Properties predicted by machine learning for materials that may not exist (not simulated directly)

Nb3Mg/a-ZrO2 stack by ML-r2SCAN (remark: a learned potential made the glass; this method failed a lab check) → effective gate work function φm,eff 3.61 eV